Machine-learning estimates, not calculations

* theta-Al₂O₃, Mn-on-Al substitution next to Ni at an interstitial site: ML-estimated hybrid DFT (HSE06) complex binding energy (Mn_Al[0] + Niᵢ[1+] ⇌ (Mn_Al–Niᵢ)[1+], energy released on pairing) 0.87 eV
* diamond cubic Si, C at an interstitial site next to a Si self-interstitial: surrogate hybrid DFT (HSE06) complex binding energy (Cᵢ[0] + Siᵢ[0] ⇌ (Cᵢ–Siᵢ)[0], energy released on pairing) 3.27 eV
* beta-Ga2O3 [C2/m], Nb on Ga's site next to Y on Ga's site: ML-hybrid DFT (HSE06) complex binding energy (Nb_Ga[0] + Y_Ga[0] ⇌ (Nb_Ga–Y_Ga)[0], energy released on pairing) 0.12 eV
* α-quartz GeO2 [P3121], Se on O's site next to Ti on Ge's site: surrogate hybrid DFT (HSE06) complex binding energy (Se_O[0] + Ti_Ge[0] ⇌ (Se_O–Ti_Ge)[0], energy released on pairing) -0.04 eV
* 4H-SiC, P-on-C substitution next to a Sc-on-C substitution: ML-predicted hybrid DFT (HSE06) complex binding energy (P_C[1+] + Sc_C[1+] ⇌ (P_C–Sc_C)[2+], energy released on pairing) -0.07 eV
* zinc-blende SiGe [No. 216], As-on-Si substitution next to a Ni-on-Ge substitution, ordered alloy structure: surrogate hybrid DFT (HSE06) complex binding energy (Fermi level at the conduction band minimum, energy released on pairing) 1.08 eV
* HfSiO₄ [No. 141], hafnium–oxygen divacancy: ML-predicted hybrid DFT (HSE06) complex binding energy (Vac_Hf[4−] + Vac_O[2+] ⇌ (Vac_Hf–Vac_O)[2−], energy released on pairing) 3.71 eV
* alpha-GaN, Cu-on-Ga substitution next to an In-on-Ga substitution: ML-estimated hybrid DFT (HSE06) complex binding energy (Cu_Ga[2−] + In_Ga[0] ⇌ (Cu_Ga–In_Ga)[2−], energy released on pairing) -0.01 eV
* ZrHfO₄ [No. 7], Li-on-Zr substitution next to a Sc-on-Zr substitution, ordered alloy structure: ML-hybrid DFT (HSE06) complex binding energy (Li_Zr[1+] + Sc_Zr[0] ⇌ (Li_Zr–Sc_Zr)[1+], energy released on pairing) 1.04 eV
* monoclinic HfO₂ [No. 14], N-on-O substitution next to a vacant Hf site: estimated hybrid DFT (HSE06) complex binding energy (N_O[1−] + Vac_Hf[4−] ⇌ (N_O–Vac_Hf)[5−], energy released on pairing) -1.02 eV
* hexagonal BN, Al-on-B substitution next to Li at an interstitial site: estimated hybrid DFT (HSE06) complex binding energy (Fermi level in the middle of the gap, energy released on pairing) 0.54 eV
* cubic GaSb, Sn-on-Ga substitution next to Cu at an interstitial site: ML-predicted hybrid DFT (HSE06) complex binding energy (neutral pair from neutral constituents, energy released on pairing) -0.04 eV
* cubic Y2O3 [Ia-3], Lu on Y's site next to interstitial vanadium (V, which isn't a vacancy): ML-estimated hybrid DFT (HSE06) complex binding energy (Fermi level at the conduction band minimum, energy released on pairing) 0.23 eV
* zinc-blende CdTe [F-43m], Ge on Cd's site next to Re on Cd's site: ML-estimated hybrid DFT (HSE06) complex binding energy (Ge_Cd[0] + Re_Cd[1+] ⇌ (Ge_Cd–Re_Cd)[1+], energy released on pairing) 0.23 eV
* rhombohedral AlLaO₃ [No. 167], Fe-on-La substitution next to a Mn-on-Al substitution: ML-hybrid DFT (HSE06) complex binding energy (Fermi level at the valence band maximum, energy released on pairing) -0.35 eV
* rutile SnO₂, La-on-Sn substitution next to a W-on-Sn substitution: estimated hybrid DFT (HSE06) complex binding energy (La_Sn[1−] + W_Sn[1+] ⇌ (La_Sn–W_Sn)[0], energy released on pairing) 0.79 eV